ML estimates for known or invented materials (not simulated directly).

YSn$_3$–indium phosphide (110) interface by ML-r²SCAN => interfacial energy per unit area (γ$_{int}$) 0.06 J/m2
AuSn on AlN(10-10) by ML-r²SCAN => interfacial energy per unit area (γ$_{int}$) 1.89 J/m2
dimolybdenum carbide–CdZnTe$_2$(001) interface by ML-r²SCAN => interfacial energy per unit area (γ$_{int}$) 1.69 J/m2
YCu$_5$–zinc telluride (001) interface by ML-r²SCAN => interfacial energy per unit area (γ$_{int}$) 0.09 J/m2
TaRu on AlGaAs2(110) by ML-r²SCAN => interfacial energy per unit area (γ$_{int}$) 0.61 J/m2
tungsten diphosphide–aluminum nitride (000$\bar{1}$) interface by ML-r²SCAN => interfacial energy per unit area (γ$_{int}$) 2.42 J/m2
Ni$_4$B$_3$–In$_2$AsP(001) interface by ML-r²SCAN => interfacial energy per unit area (γ$_{int}$) 1.15 J/m2
Ta$_2$Ni–β-Ga$_2$O$_3$(100) interface by ML-r²SCAN => interfacial energy per unit area (γ$_{int}$) -0.66 J/m2
silver–aluminum nitride (10$\bar{1}$0) interface by ML-r²SCAN => interfacial energy per unit area (γ$_{int}$) 2.34 J/m2
Sc$_3$FeC$_4$–zinc oxide (0001) interface by ML-r²SCAN => interfacial energy per unit area (γ$_{int}$) -4.75 J/m2
MgGa$_2$–c-BN(110) interface by ML-r²SCAN => interfacial energy per unit area (γ$_{int}$) 3.33 J/m2
nickel monoboride–AlGaN$_2$(10$\bar{1}$0) interface by ML-r²SCAN => interfacial energy per unit area (γ$_{int}$) 1.47 J/m2
lanthanum dihydride–InGaAs$_2$(001) interface by ML-r²SCAN => interfacial energy per unit area (γ$_{int}$) -1.02 J/m2
YPt2 on 6H-SiC(0001) by ML-r²SCAN => interfacial energy per unit area (γ$_{int}$) 1.17 J/m2
Sc5Si3 on InGaP2(001) by ML-r²SCAN => interfacial energy per unit area (γ$_{int}$) -0.78 J/m2
CrPt$_3$–indium arsenide (110) interface by ML-r²SCAN => interfacial energy per unit area (γ$_{int}$) 0.51 J/m2